| Crystal | Symmetry | Theory | Spectral reflectance R(λ) at 450 nm [%] |
|---|---|---|---|
| C2Cu3Al | Fmmm | ML-r2SCAN meta-GGA | 39 |